{"compound": "chalcopyrite BeSnP2", "system": "P vacancy (V_P)", "method": "ML-DD-RSH-CAM", "remark": "further charges may be stable", "charge-state transition level (+/0) under the CBM [eV]": 0.97}
{"compound": "Al2Cr3O12", "space_group": "Pbcn", "system": "O vacancy", "method": "ML-HSE06", "remark": "further charges may be stable", "charge-state transition level (+/0) under the CBM [eV]": 0.82}
{"compound": "calcium magnesium silicide", "space_group": "P-62m", "system": "N substituting for Si (N_Si)", "method": "ML-r²SCAN with HSE06 band edges", "remark": "further charges may be stable", "charge-state transition level (+/0) under the CBM [eV]": 0.09}
{"compound": "CsCuSiS3", "space_group": "C2/m", "system": "S self-interstitial (S_i)", "method": "ML-HSE06", "remark": "further charges may be stable", "charge-state transition level (+/0) under the CBM [eV]": 2.90}
{"compound": "hafnium molybdate", "space_group": "C2/c", "system": "Cl substituting for O (Cl_O)", "method": "ML-HSE06", "remark": "further charges may be stable", "charge-state transition level (+/0) under the CBM [eV]": 1.33}
{"compound": "BeZnTe2", "space_group": "Pmc21", "system": "Zn on Te's site", "method": "ML-HSE06", "remark": "further charges may be stable", "charge-state transition level (+/0) under the CBM [eV]": 1.67}
{"compound": "ordered Mg0.5Zn0.5Se", "space_group": "R3m", "system": "Mn substituting for Mg (Mn_Mg)", "method": "ML-HSE06", "remark": "further charges may be stable", "charge-state transition level (+/0) under the CBM [eV]": 2.61}
{"compound": "ordered MgSe0.2S0.8", "space_group": "I4/mmm", "system": "Se self-interstitial (Se_i)", "method": "ML-HSE06", "remark": "further charges may be stable", "charge-state transition level (+/0) under the CBM [eV]": 2.70}
{"compound": "KTbS2", "space_group": "R-3m", "system": "Cl on S's site", "method": "ML-HSE06", "remark": "further charges may be stable; 4f levels left out", "charge-state transition level (+/0) under the CBM [eV]": 0.06}
{"compound": "Sn3GeSe4", "space_group": "Pm", "system": "N on Se's site", "method": "ML-DD-RSH-CAM", "remark": "further charges may be stable", "charge-state transition level (+/0) under the CBM [eV]": 1.10}
{"compound": "CaAgYS3", "space_group": "P21/m", "system": "Zr substituting for Ca (Zr_Ca)", "method": "ML-HSE06", "remark": "further charges may be stable", "charge-state transition level (+/0) under the CBM [eV]": 0.13}
{"compound": "cubic indium germanate", "system": "H at an interstitial site (H_i)", "method": "ML-HSE06", "remark": "further charges may be stable", "charge-state transition level (+/0) under the CBM [eV]": 0.00}
{"compound": "Y4C7", "space_group": "P21/c", "system": "N on C's site", "method": "ML-r²SCAN with HSE06 band edges", "remark": "further charges may be stable", "charge-state transition level (+/0) under the CBM [eV]": 0.00}
{"compound": "CdZnGe2P4", "space_group": "I-4", "system": "Mg substituting for Cd (Mg_Cd)", "method": "ML-r²SCAN with HSE06 band edges", "remark": "further charges may be stable", "charge-state transition level (+/0) under the CBM [eV]": 2.08}
{"compound": "NaHoF4", "space_group": "I41/a", "system": "F vacancy", "method": "ML-DD-RSH-CAM", "remark": "further charges may be stable; 4f levels left out", "charge-state transition level (+/0) under the CBM [eV]": 2.86}
{"compound": "LiMgScTeSe2", "space_group": "R3m", "system": "H at an interstitial site (H_i)", "method": "ML-r²SCAN+rVV10 with HSE06 band edges", "remark": "further charges may be stable", "charge-state transition level (+/0) under the CBM [eV]": 0.88}
{"compound": "Nb2Ir2GaSb", "space_group": "I-42d", "system": "O substituting for Sb (O_Sb)", "method": "ML-HSE06", "remark": "further charges may be stable", "charge-state transition level (+/0) under the CBM [eV]": 0.69}
{"compound": "AuAlTe2", "space_group": "Ibam", "system": "H at an interstitial site (H_i)", "method": "ML-r²SCAN+rVV10 with HSE06 band edges", "remark": "further charges may be stable", "charge-state transition level (+/0) under the CBM [eV]": 0.45}
{"compound": "baghdadite (Ca3ZrSi2O9)", "system": "Tm substituting for Ca (Tm_Ca)", "method": "ML-r²SCAN with HSE06 band edges", "remark": "further charges may be stable; 4f levels left out", "charge-state transition level (+/0) under the CBM [eV]": 0.92}
{"compound": "ZnGaON", "space_group": "Pca21", "system": "Pd substituting for O (Pd_O)", "method": "ML-r²SCAN with HSE06 band edges", "remark": "further charges may be stable", "charge-state transition level (+/0) under the CBM [eV]": 1.85}
{"compound": "Ca2ZnO2S", "space_group": "Cc", "system": "La substituting for Ca (La_Ca)", "method": "ML-HSE06", "remark": "further charges may be stable", "charge-state transition level (+/0) under the CBM [eV]": 0.05}
{"compound": "SrSiP3", "space_group": "P21/c", "system": "Se substituting for P (Se_P)", "method": "ML-HSE06", "remark": "further charges may be stable", "charge-state transition level (+/0) under the CBM [eV]": 0.41}
{"compound": "Ag2WS4", "space_group": "I-42m", "system": "interstitial Ag", "method": "ML-r²SCAN+rVV10 with HSE06 band edges", "remark": "further charges may be stable", "charge-state transition level (+/0) under the CBM [eV]": 0.59}
{"compound": "Sr2Bi2O7", "space_group": "Imma", "system": "H at an interstitial site (H_i)", "method": "ML-DD-RSH-CAM", "remark": "further charges may be stable", "charge-state transition level (+/0) under the CBM [eV]": 0.22}